A fitted model's guesses for materials that may not exist (not calculations)

Bi8AlGa7 (space group F-43m); ML-r²SCAN; E_f 0.0 eV per atom
Np2MnNa3Te6 (space group C2/m); ML-r2SCAN+rVV10; E_f -1.1 eV per atom
Sc7Cl10 (space group C2/m); ML-rev-vdW-DF2; E_f -1.9 eV per atom
In2Cr3Ba3GeO16 (space group I-4); ML-HSE; E_f -2.1 eV per atom
Pt3Pd3Ir2Se16 (space group Pmm2); ML-r2SCAN+rVV10; E_f -0.4 eV per atom
Sc4Hf3Te18 (space group Cmme); ML-rev-vdW-DF2; E_f -0.8 eV per atom
Rh2In3Mg2 (space group P-1); ML-r²SCAN; E_f -0.4 eV per atom
Pt2Sc2SbAs (space group Pm); ML-r²SCAN; E_f -1.3 eV per atom